These calculated values have been blurred a little, so none is exact

bcc Ta, Zn_Ta bound to a nearest-neighbour Ta vacancy by approximate r2SCAN => long-range migration barrier (in all three dimensions) 0.63 eV
α-Al2O3, Ge on Al's site next to Zn on Al's site by approximate HSE06 => transition level above valence band (+1/0) -0.06 eV
MoS2, interstitial Mg in charge state +2, bulk 2H by approximate r2SCAN => diffusion barrier (within the (0 0 1) plane) 1.1 eV
4H-SiC, F_C-N_i complex by approximate HSE06 (remark: F_C–N_i can rearrange into a lower defect; N_i can rearrange into a lower defect) => binding energy with pair and constituents neutral 3.59 eV
bulk 2H-WS2, vacant tungsten site beside tantalum replacing a tungsten atom by approximate HSE06 => binding energy (Fermi level at mid-gap) 0.01 eV
HfZrO4 (Pc), nearest-neighbor pair of a H atom at an interstitial site and an Y_Hf substitution, an ordered alloy by approximate HSE06 => binding energy of the pair in charge state -2 0.38 eV
monoclinic HfO2, complex of a single H interstitial and C on the O sublattice at nearest-neighbour separation by approximate HSE06 => +1/-1 thermodynamic level (from VBM) 2.29 eV
bixbyite In2O3 (Ia-3), Ga on the In site paired with a Sn atom occupying an In site by approximate HSE06 => complex binding energy, Ga_In(0) + Sn_In(+1) → Ga_In–Sn_In(+1) -0.53 eV
Si (Fd-3m), vanadium migration by the interstitial mechanism, diamond-cubic, charge 0, unpaired electrons: 1 by approximate r²SCAN (remark: If the spin changes on the way, to 5 unpaired electrons, the barrier in r2SCAN could be as low as 1.18 eV; In HSE06 the form with 5 unpaired electrons is 0.09 eV lower, and its own barrier is 1.00 eV; If the spin changes on the way, to 3 unpaired electrons, the barrier in r2SCAN could be as low as 1.38 eV; If the spin changes on the way, to 3 unpaired electrons, the barrier in HSE06 could be as low as 1.12 eV) => migration barrier (in all three dimensions) 1.35 eV
beta-Si3N4, magnesium at a silicon site paired with substitutional titanium on the silicon sublattice by approximate HSE06 (remark: some electrons of Mg_Si–Ti_Si(-3) may be the host's own) => defect-pair binding energy for Mg_Si(-2) + Ti_Si(-1) → Mg_Si–Ti_Si(-3) -1.07 eV
zinc-blende BAs, As vacancy adjacent to the Si_As substitutional defect by approximate HSE06 (remark: Si_As–v_As(-1) can rearrange into a lower defect; Si_As–v_As(-2) can rearrange into a lower defect) => -1/-2 level, VBM-referenced 1.73 eV
ZnTe, diffusing Mo interstitials [0], zinc-blende by approximate r2SCAN (remark: The search reached its limit of time before it had tried every likely hop, so a lower path is likelier than usual; At the highest saddle the closed shell isn't the lowest electronic state; If the spin changes on the way, to 4 unpaired electrons, the barrier in r2SCAN could be as low as 0.58 eV; If the spin changes on the way, to 4 unpaired electrons, the barrier in HSE06 could be as low as 0.59 eV; If the spin changes on the way, to 2 unpaired electrons, the barrier in r2SCAN in the smaller cell could be as low as 1.16 eV) => long-range migration barrier (in all three dimensions) 1.96 eV